Ag0.85Ge0.15 has an ML-estimated bulk modulus of approximately 100 GPa. NaH4O2F has an ML-estimated bulk modulus of approximately 19 GPa.